| formula | theory | remark | φBp [eV] |
|---|---|---|---|
| tantalum diboride (0001) on lanthanum fluorosulfide (001) | ML-r2SCAN+rVV10 with HSE06 band edges | this method failed a lab check | 2.59 |
| Fd-3m TiW(100) [bcc (100)] on Fd-3m ZnAl2S4(100) | ML-r2SCAN+rVV10 with HSE06 band edges | this method failed a lab check | 2.48 |